Estimated by a model fitted to DFT

## Pm-3m FeRh(110) on C2/c Cu6Sn5(100)
ML-r²SCAN+rVV10 results
separation work: 2.53 J/m2

## R-3m antimony (0001) grown on Pm-3m praseodymium hexaboride (111)
ML-r²SCAN+rVV10 results
separation work: 0.54 J/m2